| compound | symmetry | case | theory | remark | result |
|---|---|---|---|---|---|
| LaH2 | Fm-3m | - | ML-r2SCAN | - | bulk modulus 64 GPa |
| C5H12BrNO | P21/m | O vacancy (v_O) diffusion, ion charge: -2, path: the easiest | ML-r²SCAN on a learned potential's paths | - | migration barrier 1.0 eV |
| HoRu2Ge2 | I4/mmm | v_Ge^{×}, Ge-rich growth conditions | ML-r2SCAN | - | defect formation energy 4.0 eV |
| amorphous Si77Y14La9 oxide | - | - | ML-r2SCAN | a learned potential made the glass | formation energy -3.1 eV/atom |
| NiGeF6 | P-31c | at a temperature of 300 K | ML-r²SCAN+U+rVV10 | - | isotopically pure lattice thermal conductivity 9 W/(m K) |
| K2Te2 | P63/mmc | Te migration by the interstitial mechanism, charge: 1, path: the easiest | ML-r²SCAN+rVV10 on a learned potential's paths | - | migration barrier 0.4 eV |
| Nb2Fe12Si6NiRh3 | P4/mmm | - | ML-r2SCAN | - | plasma frequency 2.3 eV |
| BaSi6/Si(111) Schottky contact, with segregated Te | - | - | ML-r²SCAN with HSE06 band edges | this method failed a lab check | electron barrier 0.5 eV |